Estimates, from a fitted model

For each compound: ML-estimated Vickers hardness H_V [GPa]; ML-estimated T_m [K]
In16.24Al4.06V2 1.6, 676
Nb2TlC 3.8, 1988
RuIn2.8Zn0.2 4.2, 1174
Zn2Gd2GeO7 7.6, 1805
H17C4N11 1.2, 388
Ba0.3Fe0.7O 5.0, 1640
RhMgS 4.6, 1477
Sr3Sc2Cl2O5 4.0, 1944
Ca0.9Ho0.1Re6 9, 2606
AgSmEuS3 1.9, 1523
dicobalt trioxide (Co2O3) 16, 1777
Be22O54 5.8, 871
Pt0.972Au0.028 0.8, 1932
Hf1.04Mn1.06P0.81Sb0.09 10, 2059
Y3Ge2 4.7, 2181
MnSiNi2 3.9, 1470
Ti0.4V0.6N 16, 2475
Be2BaS3 3.7, 1756
CoHo2Si2 9, 1851
Ti5.068Ge2.7255Pt0.0275Al0.179 10, 2095
V17Al6.2Ge24.8 5.3, 1448
AlTa4O3 9, 2151
LiTiHg 1.7, 1073
Sr0.95Fe0.02P1.98Ti0.05Ru0.01O6 (R3, rhombohedral) 5.5, 1275
Cmmm GaB2Rh2 9, 1473
Y2.48Ru1.52O6.91 11, 2005
Hf2P 10, 2560
trifluoroarsine (AsF3) 0.9, 299
TiBPd3 6.8, 1506
Ti0.82Nb0.1Al1.0152B0.0648 4.9, 1751
Zr3B4 22, 2760
Nb3Si2 14, 2726